The following values are all machine-learning estimates of the named functional's results, rather than calculations or measurements. Some random noise has been added.

The ML-estimated HSE06 result for the neutral binding energy (referenced to the two isolated neutral defects, positive if pairing is favoured) of an extra Li atom between lattice sites and P at a site normally held by Si on neighbouring sites in SiGe is 0.6 eV.
If you need the relaxed film-substrate work of separation for the Au(001)-on-Hf-ended orthorhombic perovskite-type SrHfO3(101) interface carrying O at 0.50 monolayer coverage (remark: not checked against measurements), ML-estimated r2SCAN gives about 1.1 J/m2.
Based on ML-estimated r2SCAN, the best-site segregation energy (interface minus semiconductor interior) for an interstitial Al atom at the Ge(001) face beneath a layer of PtGe2 (remark: an idealized interface) is estimated at about -3.04 eV.
ML-estimated r2SCAN dopant segregation energy (best interface site relative to the semiconductor interior, negative if the interface is preferred) for Ti at an interstitial site at the interface of SiGe(001) with an overlayer of CaSi (remark: an idealized interface): -0.7 eV.
For the relaxed separation work (lower of the values for leaving the impurity on the film or on the substrate) of Pt(001) deposited over 1/4 ML of Cl on PtCoO2(01-12) (delafossite structure) (remark: not checked against measurements), ML-estimated r2SCAN yields 0.4 J/m2.
The ML-estimated HSE06 interstitial trapping energy (energy before capture minus energy after, neutral charge states throughout) for the O interstitial added to a vacancy decorated with one Be on adjacent substitutional sites in Ge is about 2.3 eV.
For W(110) on YF3(001) (β-YF3 structure) with 4.6 Cr atoms per square nanometre where the two meet (remark: not checked against measurements), ML-estimated r2SCAN gives the separation energy per unit area (after relaxation, impurity kept on the side that minimizes the energy) as about 1.2 J/m2.
